Please note that all values here are machine-learned estimates of the indicated method's results, not actual calculations or measurements. Some random noise has been added.

Property: interfacial segregation energy; system: substitutional Be on the Si site at the Re/SiGe(110) interface (remark: an idealized interface); ML-estimated r2SCAN value: -1.3 eV.
ML-estimated r2SCAN+rVV10 work of separation (relaxed separated slabs minus the joined interface, per unit area, with the impurity on its preferred side) for an overlayer of Ca(001) on WC-ended ζ-Fe2N-type W2C(110) with 11.7 atoms of N per square nanometre at the buried interface (remark: this method has passed no lab check, and failed one on pairs that react): 2.8 J/m².
Within the ML-estimated r2SCAN+rVV10 approximation, the relaxed film-substrate work of separation for the Sr(111)/V2C(111) (ζ-Fe2N structure) boundary decorated with S at 6.0 atoms per nm² (remark: this method has passed no lab check, and failed one on pairs that react) takes the value about 1.7 J/m2.
The predicted full dissociation energy (cost of separating the cluster into a vacancy and individual dopants, all neutral) for a dopant-vacancy complex of composition In3AlV in silicon, using ML-estimated HSE06, is 6.36 eV.
Q: What is the ML-estimated r2SCAN best-site segregation energy (interface minus semiconductor interior) for Li at an interstitial site at the interface of Ta on Si(110) (remark: an idealized interface)? A: -0.8 eV.
The value we adopt for the ML-estimated r2SCAN interface segregation energy of an extra W atom between lattice sites placed at the Cu3Se2-on-Si(001) interface (remark: an idealized interface) is about -0.6 eV.
The ML-estimated HSE06 value of the pairing energy (isolated neutral defects minus neutral pair, positive if bound) for the W_i defect and an interstitial Mn atom in adjacent positions in the HfSiO4 lattice is 0.8 eV.
[ML-estimated HSE06] The defect-defect binding energy for the 1NN complex of one Sc atom in place of a host Si atom with an extra Cl atom between lattice sites in Si (remark: all defects neutral) is 2.5 eV.
Next is Cl occupying one P site in the first coordination shell of the Au interstitial in InP (remark: all defects neutral), where ML-estimated HSE06 puts the binding energy at 0.7 eV.
This section concerns Cr(110) in contact with rock salt-type TaC(110) across an interface containing 1/4 ML of H (remark: not checked against measurements), whose relaxed separation work in ML-estimated r2SCAN is 4.7 J/m².
With the ML-estimated r2SCAN functional, the interface segregation energy (referenced to the dopant inside the semiconductor, negative if the best interface site attracts it) for the Zr_i defect sitting between the PtGe2 film and the Si(001) surface (remark: an idealized interface) works out to -2.6 eV.
ML-estimated HSE06 | the nearest-neighbour configuration of the Sc_Mg substitutional defect and an extra Cr atom between lattice sites in MgO (remark: all defects neutral) | pairwise binding energy | 1.44 eV
The table lists the ML-estimated HSE06 neutral binding energy (referenced to the two isolated neutral defects, positive if pairing is favoured) for the 1NN complex of the As-on-Cd substitution with Bi at a site normally held by Cd in CdTe as 0.8 eV.
Applied to Ge (Fd-3m) containing Nb on the Ge sublattice and interstitial F as nearest neighbours, ML-estimated HSE06 gives the pair dissociation energy (energy needed to split the neutral pair into isolated neutral defects) as about 2.0 eV.
Next is rutile-type TiO2(110) coated with Sb(0001), with Zr at a dose of 1.3e15 cm^-2 at the boundary (remark: this method failed a lab check: a work of adhesion's change between two substrates), where ML-estimated r2SCAN+rVV10 puts the relaxed work of separation (cost per unit area of detaching the film, with the impurity on the more favourable face) at 2.3 J/m2.
Estimated dopant segregation energy (positive if the dopant prefers the semiconductor interior to every interface site) for Ni at an interstitial site at the junction of Rh3Se8 and Si(001) (remark: an idealized interface) (ML-estimated r2SCAN): -0.6 eV.
Within the ML-estimated HSE06 approximation, the association energy (energy released on pairing, with all species neutral) for the nearest-neighbour configuration of the Na_i defect and an extra O atom between lattice sites in Si3N4 takes the value 2.9 eV.
